{"compound": "melt-quenched amorphous (Ta2O5)0.76(Li2O)0.2(B2O3)0.04", "method": "ML-r2SCAN+rVV10", "remark": "a learned potential made the glass", "material density [g/cm³]": 6.98}